# Predictions of a model fitted to DFT for possibly hypothetical materials

At the ML-DFT-PBEsol level, Sr3IrGa (Pmmn) shows an electrical resistivity at 300 K of 63 uOhm cm.
At the ML-DFT-r2SCAN level, palladium monosilicide (P-62m) shows an electrical resistivity at 300 K of 15.9 uOhm cm.
At the ML-DFT-r2SCAN level, SrInGa3 (Cmcm) shows an electrical resistivity at 300 K of 23.5 uOhm cm.
At the ML-DFT-r2SCAN level, Ba8SrLaAg2 (C2/c) shows an electrical resistivity at 300 K of 117 uOhm cm.
According to ML-DFT-r2SCAN, Hf3ZrN (Pm) has an electrical resistivity at 300 K of 60 uOhm cm.
According to ML-PBEsol+SOC, Y6Al2CoTe3 (P4/mmm) has an electrical resistivity at 300 K of 70 uOhm cm.
According to ML-DFT-r2SCAN, ZrNiP (Pnma) has an electrical resistivity at 300 K of 66 uOhm cm.
At the ML-DFT-r2SCAN level, Sr3CuN2 (C2/c) shows an electrical resistivity at 300 K of 49 uOhm cm.
According to ML-PBEsol+SOC, SrScAl6 (P4/mmm) has an electrical resistivity at 300 K of 15.2 uOhm cm.
At the ML-DFT-r2SCAN level, Ca3Bi5 (I-4m2) shows an electrical resistivity at 300 K of 86 uOhm cm.
At the ML-DFT-r2SCAN level, Nb4SnGeB2 (P-6m2) shows an electrical resistivity at 300 K of 27.5 uOhm cm.
According to ML-DFT-r2SCAN, ZrCr2 (Cmcm) has an electrical resistivity at 300 K of 70 uOhm cm.
According to ML-DFT-r2SCAN, Fe18C5 (P312) has an electrical resistivity at 300 K of 81 uOhm cm.
At the ML-DFT-r2SCAN level, Zr3BMo3CN4 (C2/m) shows an electrical resistivity at 300 K of 55 uOhm cm.
At the ML-DFT-r2SCAN level, TbGa3 (P63/mmc) shows an electrical resistivity at 300 K of 20.3 uOhm cm.
At the ML-DFT-r2SCAN level, Re4Ti3 (P6_3/m) shows an electrical resistivity at 300 K of 44.4 uOhm cm.
According to ML-DFT-r2SCAN, lanthanum dialuminide (P-3m1) has an electrical resistivity at 300 K of 41.8 uOhm cm.
At the ML-DFT-PBEsol level, Th2Cr2N3 (P6_3/mmc) shows an electrical resistivity at 300 K of 65 uOhm cm.
At the ML-DFT-PBEsol level, Ti3Cu3N (Fd-3m) shows an electrical resistivity at 300 K of 118 uOhm cm.
According to ML-DFT-r2SCAN, ZrTi2N3 (P3112) has an electrical resistivity at 300 K of 29.6 uOhm cm.
At the ML-DFT-r2SCAN level, Nb15TcC16 (I4mm) shows an electrical resistivity at 300 K of 55 uOhm cm.
At the ML-DFT-r2SCAN level, Sr2Ca2InCo4Si3 (P-4m2) shows an electrical resistivity at 300 K of 38.8 uOhm cm.
According to ML-DFT-r2SCAN, Ba3Mg3GaHg7 (Immm) has an electrical resistivity at 300 K of 69 uOhm cm.
At the ML-DFT-r2SCAN level, LaRh2In2 (I4/mmm) shows an electrical resistivity at 300 K of 27.2 uOhm cm.
According to ML-PBEsol+SOC, CaGaSb (P6_3/mmc) has an electrical resistivity at 300 K of 54 uOhm cm.
At the ML-DFT-PBEsol level, AgPdSi2 (P-3m1) shows an electrical resistivity at 300 K of 12.0 uOhm cm.
According to ML-DFT-r2SCAN, LaZrGe2 (P2_1/m) has an electrical resistivity at 300 K of 48 uOhm cm.
According to ML-DFT-r2SCAN, SnTi2O (Cmmm) has an electrical resistivity at 300 K of 35.2 uOhm cm.
According to ML-DFT-r2SCAN, NbB3Rh3 (P6_322) has an electrical resistivity at 300 K of 51 uOhm cm.
According to ML-DFT-r2SCAN, K6O (I4/mmm) has an electrical resistivity at 300 K of 7.5 uOhm cm.
According to ML-DFT-PBEsol, Sr2Rh3 (P-3m1) has an electrical resistivity at 300 K of 53 uOhm cm.
At the ML-DFT-r2SCAN level, Hf4Sb3Ru4S (P321) shows an electrical resistivity at 300 K of 144 uOhm cm.